Machine-learning estimates, not calculations

At the ML-predicted r2SCAN level, migration of interstitial sulfur in InP [F-43m] (zinc-blende, charge -2) shows a long-range migration barrier of 1.11 eV.

According to ML-HSE06, a nearest-neighbor pair of Si substituting for Mo and substitutional F on the S sublattice in bulk 2H-MoS2 has a binding energy (Fermi level at mid-gap) of 1.41 eV.

At the surrogate r2SCAN level, Y hopping via vacancies in GaP [F-43m] (zinc-blende, on Ga's site, paired with a vacancy of Ga, charge -3) shows a migration barrier of 2.29 eV.

According to ML-predicted HSE06, a single Cu atom replacing Ga directly beside O on the N sublattice in wurtzite GaN (remark: shallow levels aren't counted) has a transition level above valence band (0/-1) of 1.2 eV.

At the ML-estimated HSE06 level, interstitial carbon beside a vacancy on the silicon site in low quartz (SiO2) (remark: shallow levels aren't counted) shows a transition level above valence band (-2/-3) of 7 eV.

According to ML-predicted r2SCAN, diffusing As interstitials, q = +1 in YOF (rhombohedral) has a rate-limiting migration barrier of 1.49 eV.

According to ML-predicted HSE06, an extra, interstitial Mn atom beside C at a La site in hexagonal La2O3 (remark: shallow levels aren't counted) has an energy of the +5/+4 transition below the conduction band bottom of 4.16 eV.

At the ML-estimated HSE06 level, a nearest-neighbor pair of Ge at a C site and Bi at a C site in diamond (remark: shallow levels aren't counted) shows a 0/-1 level relative to the VBM of 3.58 eV.

According to ML-predicted HSE06, the F_O-Li_i pair in monoclinic ZrO2 [P21/c] (remark: shallow levels aren't counted) has a transition level above valence band (+1/0) of 4.81 eV.

According to estimated HSE06, a complex of a Br atom occupying an O site and a Te_O substitution in monoclinic HfO2 has a reaction energy gain for Br_O(-1) + Te_O(-2) → Br_O–Te_O(-3) of 0.81 eV.

According to surrogate r2SCAN, Ru(i)(+2) in ZnTe [F-43m] (zinc-blende) has a migration barrier of 0.79 eV.

According to ML-estimated HSE06, B on Ge's site next to interstitial Ni in germanium (remark: shallow levels aren't counted) has a thermodynamic 0/-1 level above the valence band of 0.12 eV.